## Mg4As6ON12 (I-43m)
ML-DFT-r2SCAN results
static ε_r: 8.1

## NdTmO2Te (I4mm), (100) surface
ML-DFT-r2SCAN results
surface energy σ: 0.92 J/m^2

## AgPd2Zn (I4/mmm), (100) surface plane
ML-DFT-r2SCAN results
work function φ: 4.51 eV

## stillwellite-type LaSiBO5 (P3_1), Si-site Al
ML-r²SCAN with HSE06 band edges results
remark: further charges may be stable
E(0/-) - E_VBM: 1.17 eV

## film of hexagonal WS2(0001) on tetragonal Rb2HgO2(101)
ML-r²SCAN+rVV10 with HSE06 band edges results
valence band discontinuity ΔE_v (positive if higher in WS2): -0.37 eV

## Rb2Se (R-3m)
ML-DFT-HSE06 results
estimated energy gap: 2.56 eV

## a-Ge0.08As0.26Sb0.17Se0.49
ML-r²SCAN+rVV10 results
remark: a learned potential made the glass
density (d): 4.78 g/cm^3

## amorphous yttrium boron tungsten oxynitride (B/(Y+B+W) = 0.36, W/(Y+B+W) = 0.05, N/(N+O) = 0.14)
ML-r²SCAN+rVV10 results
remark: a learned potential made the glass
energy of formation ΔE_f: -3.09 eV/atom

## Ag2MoCr2S6 (C2/m)
ML-DFT-r2SCAN results
remark: without LO-TO splitting
maximum zone-center phonon frequency (no LO-TO splitting): 399 1/cm

## Mg3Mn2N4 (P1)
ML-DFT-r2SCAN results
hole effective mass m_p*: 2.35 m₀

## Ru2Be3 (Cmcm), (010) surface plane
ML-DFT-r2SCAN results
surface energy σ: 2.36 J/m^2

## HfO2 (Pbca), Hf vacancy, in the growth that favours it most
ML-r²SCAN with HSE06 band edges results
remark: further charges may be stable
formation energy with the Fermi level at midgap: 2.38 eV

## AlSb/AlSb0.875As0.125 interface on a (001) Al0.375Ga0.625Sb substrate
ML-HSE06 + SOC results
remark: this method failed a lab check
conduction band discontinuity ΔE_c (positive if higher in AlAs0.125Sb0.875): -0.07 eV

## a-Nb0.69Bi0.26Si0.05O2.215
ML-r²SCAN with HSE06's shift results
remark: a learned potential made the glass; this method failed a lab check
estimated Tauc optical gap: 3.96 eV

## film of rhombohedral YOF(0001) on cubic HfO2(111), coincidence cell 2
ML-r²SCAN+rVV10 with HSE06 band edges results
valence band discontinuity ΔE_v (positive if higher in YOF): -0.25 eV

## Ba9Sr3Te4Se8 (P-1), at 300 K
ML-DFT-r2SCAN results
lattice thermal conductivity κ_l in the absence of isotopic disorder: 2.95 W/mK